# Values estimated by a neural network for real and hypothetical materials (not simulated directly)

We ran ML-r²SCAN on intermetallic La6AgMn in I4/mmm and found that its cohesive energy is 3.78 eV/atom.

When potassium tin nitride (K2SnN2) in P-3m1 is calculated with ML-r²SCAN, the cohesive energy is 2.97 eV/atom.

When ZnGe8P10 in R-3 is calculated with ML-r²SCAN, the cohesive energy is 3.49 eV/atom.

When Ag2GeSe2O in Cmc2_1 is calculated with ML-r²SCAN, the cohesive energy is 3.33 eV/atom.